Surrogate-model predictions

* MoC(10-10)/IrO2(101): surrogate r2SCAN+rVV10 interface separation energy 3.33 J/m^2
* Cr2AlC(0001)/CsBr(110): surrogate r2SCAN+rVV10 (remark: this method failed a lab check: work of separation) interface separation energy 0.47 J/m^2